Estimates, from a fitted model

Ba2V1.92P0.08FeHO9 (ML-estimated bandgap: 3.21 electronvolts)
CaMnSF (ML-estimated bandgap: 2.94 electronvolts)